Surrogate-model predictions

Calculations on a Lu atom occupying a Hf site paired with an extra, interstitial Na atom in monoclinic HfO2 with ML-HSE06 yield a binding energy (positive if they attract) (between neutral defects) of 5.35 eV.